Zr6AuSn (P42/mbc), (110) surface by ML-r2SCAN → work function 3.6 eV
Li5Sn2Bi (P4/nmm), (101) surface by ML-r²SCAN+rVV10 → work function 3.4 eV